Machine-learning estimates, not calculations

When I4/mmm TiGa3(112) on I-42d ZnSnAs2(100) is calculated with estimated r²SCAN+rVV10 (remark: this method failed a lab check: work of separation), the work of separation is 1.42 J/m².
When Se(10-10) [P3121] grown on BaMg2Bi2(0001) [P-3m1] is calculated with estimated r²SCAN+rVV10, the work of separation is 0.66 J/m².